NiV [Pmma, no. 51]
functional: ML-r²SCAN
R_min at the reflectivity dip: 56.5 %

Au5CuNi4 [P4/mmm, no. 123]
functional: ML-r²SCAN
R_min at the reflectivity dip: 52.0 %

Ru5Y6Zn [Cmmm, no. 65]
functional: ML-r²SCAN
R_min at the reflectivity dip: 37.8 %

La13Pd6SrZn3 [P4mm, no. 99]
functional: ML-r²SCAN
R_min at the reflectivity dip: 45.6 %

LaTaCu4SnRh [F-43m]
functional: ML-r²SCAN
R_min at the reflectivity dip: 45.7 %

AlGeIr4 [Imma, no. 74]
functional: ML-r²SCAN
R_min at the reflectivity dip: 52.4 %

AcSnTi [P-62m, no. 189]
functional: ML-r²SCAN
R_min at the reflectivity dip: 44.6 %

CaLa2Ni12Sc3 [P4/mmm, no. 123]
functional: ML-r²SCAN
R_min at the reflectivity dip: 52.4 %

SrIrGe2 [Cmcm]
functional: ML-r²SCAN
R_min at the reflectivity dip: 35.9 %

Al2Mg2Pt [C2/c, no. 15]
functional: ML-r²SCAN
R_min at the reflectivity dip: 57.7 %

FeLa8Pt3Sn4 [R-3m, no. 166]
functional: ML-r2SCAN+rVV10
R_min at the reflectivity dip: 41.0 %

Er3Si19Ir4Rh6 [C2/m]
functional: ML-r²SCAN
R_min at the reflectivity dip: 43.1 %